Sn3Cr2HfO9 in C2 by ML-r²SCAN+U and HSE06 → electronic permittivity 5.20
Mg2SiO4 (magnesium orthosilicate) in Fddd by ML-r²SCAN → electronic permittivity 2.77
KBaYS3 in C2/m by ML-HSE06 → electronic permittivity 4.36
KSrP in P-62m by ML-r²SCAN → electronic permittivity 6.04
MgHgO2 in R-3m by ML-r²SCAN → electronic permittivity by r2SCAN 4.70
AgMgF4 in P21/c by ML-PBEsol+U → electronic permittivity 2.97
CuS2O6F2 in P-1 by ML-HSE06 → electronic permittivity 2.35
TmO(O2) in Cmcm by ML-r²SCAN and PBEsol → electronic permittivity 6.75
Li2HgHfO4 in I-4m2 by ML-r²SCAN → electronic permittivity 5.09
BeAl2SnAs4 in Pc by ML-r²SCAN → electronic permittivity by r2SCAN 9.9
Cs2LiPS4 in Fddd by ML-r²SCAN and r²SCAN+rVV10 → electronic permittivity 3.34
Ba3SrLa3Cu5Se11 in Fdd2 by ML-r²SCAN → electronic permittivity by r2SCAN 7.42